# Values estimated by a neural network for possibly hypothetical materials (not calculations)

Calculations on the a-Al2O3/crystalline NiMo interface with ML-r2SCAN meta-GGA (remark: a learned potential made the glass) yield a work of adhesion Wad for rigid separation of 2.29 J/m².